# ML estimates for real and hypothetical materials (not calculations)

C5A3 (pentacalcium trialuminate), As-on-O substitution / ML-r2SCAN with HSE06 band edges (remark: further charges may be stable) / (0/+) charge transition level above the VBM: 2.69 eV
BaHfN2 (P4/nmm), B-on-N substitution / ML-hybrid DFT (HSE06) (remark: further charges may be stable) / (0/+) charge transition level above the VBM: 0.97 eV
InSe (P63/mmc), Sb on Se's site / ML-r2SCAN+rVV10 with HSE06 band edges (remark: further charges may be stable) / (0/+) charge transition level above the VBM: 0.01 eV
DyLiS2 (R-3m), Li interstitial / ML-hybrid DFT (HSE06) (remark: further charges may be stable; 4f levels left out) / (0/+) charge transition level above the VBM: 2.83 eV
germanium dioxide (P3121), Sb-on-Ge substitution / ML-hybrid DFT (HSE06) (remark: further charges may be stable) / (0/+) charge transition level above the VBM: 3.99 eV
ordered Mg0.125Cd0.875O (P1), O on the Cd site / ML-r2SCAN+rVV10 with HSE06 band edges (remark: further charges may be stable) / (0/+) charge transition level above the VBM: 0.89 eV
Ba5Ta4O15 (P-3m1), K on Ba's site / ML-DD-RSH-CAM (remark: further charges may be stable) / (0/+) charge transition level above the VBM: 0.99 eV
As2Be (C2/c), S-on-As substitution / ML-hybrid DFT (HSE06) (remark: further charges may be stable) / (0/+) charge transition level above the VBM: 0.51 eV
Ag47BiS24 (P-4m2), Zr on Bi's site / ML-hybrid DFT (HSE06) (remark: further charges may be stable) / (0/+) charge transition level above the VBM: 1.19 eV
ordered Hg0.5Zn0.5Te (R3m), Te on the Zn site / ML-hybrid DFT (HSE06) (remark: further charges may be stable) / (0/+) charge transition level above the VBM: 0.22 eV
Ba2CN2O (R-3m), Ba interstitial / ML-r2SCAN with HSE06 band edges (remark: further charges may be stable) / (0/+) charge transition level above the VBM: 3.31 eV
ScSe2 (C2/m), F-on-Se substitution / ML-r2SCAN with HSE06 band edges (remark: further charges may be stable) / (0/+) charge transition level above the VBM: 0.78 eV
AsKLiNa (P-4m2), O-on-As substitution / ML-r2SCAN with HSE06 band edges (remark: further charges may be stable) / (0/+) charge transition level above the VBM: 1.10 eV
B5Cd8ClN10 (Imma), vacancy on the B sublattice / ML-hybrid DFT (HSE06) (remark: further charges may be stable) / (0/+) charge transition level above the VBM: 2.02 eV
InKRb3Sc3Te6 (Fmm2), K on the Te site / ML-DD-RSH-CAM (remark: further charges may be stable) / (0/+) charge transition level above the VBM: 1.26 eV
CsBe4P3 (P4/mmm), Se on P's site / ML-r2SCAN with HSE06 band edges (remark: further charges may be stable) / (0/+) charge transition level above the VBM: 1.44 eV